Approximate values from a learned model

With ML-r2SCAN meta-GGA, we obtain for amorphous Al2O3 with a Pt3Os metal gate (remark: a learned potential made the glass) an unrelaxed W_sep of 1.27 J/m^2.